TiZnSb2O6 in Cm / ML-r2SCAN meta-GGA / valence-band hole effective mass 2.1 m0
C17H16N2S3 in P-1 / ML-r²SCAN+rVV10 / valence-band hole effective mass 8 m0
HoCdF5 in P212121 / ML-r²SCAN+U / valence-band hole effective mass 11 m0
C14H14PdN10 in P21/c / ML-r²SCAN+rVV10 / valence-band hole effective mass 8 m0